{"formula": "rhombohedral BaPbF6 (barium hexafluoroplumbate)", "sg": "R-3, no. 148", "case": "Li on the Pb site (LiPb)", "xc": "ML-DD-RSH-CAM", "remark": "further charges may be stable", "ε(-/0) − E_v [eV]": 4.56}
{"formula": "AgBiTeSe", "sg": "I212121", "case": "Ag vacancy", "xc": "ML-DD-RSH-CAM", "remark": "further charges may be stable", "ε(-/0) − E_v [eV]": 0.00}
{"formula": "GeSe2", "sg": "Fdd2", "case": "Al on Ge's site", "xc": "ML-HSE06", "remark": "further charges may be stable", "ε(-/0) − E_v [eV]": 0.55}
{"formula": "tetragonal GaInP2", "sg": "P-4m2, no. 115", "case": "Si on the P site (SiP)", "xc": "ML-HSE06", "remark": "further charges may be stable", "ε(-/0) − E_v [eV]": 0.18}
{"formula": "tetragonal B2O3 (boron oxide)", "sg": "P4222, no. 93", "case": "O monovacancy (VO)", "xc": "ML-r²SCAN with HSE06 band edges", "remark": "further charges may be stable", "ε(-/0) − E_v [eV]": 7.25}
{"formula": "Cu2SnGeTe3S", "sg": "Cm", "case": "Sn vacancy", "xc": "ML-DD-RSH-CAM", "remark": "further charges may be stable", "ε(-/0) − E_v [eV]": 0.04}
{"formula": "Ba3Sn2", "sg": "P43212", "case": "Al on Sn's site", "xc": "ML-DD-RSH-CAM", "remark": "further charges may be stable", "ε(-/0) − E_v [eV]": 0.37}
{"formula": "B", "sg": "Pnnm", "case": "B vacancy", "xc": "ML-r²SCAN with HSE06 band edges", "remark": "further charges may be stable", "ε(-/0) − E_v [eV]": 1.73}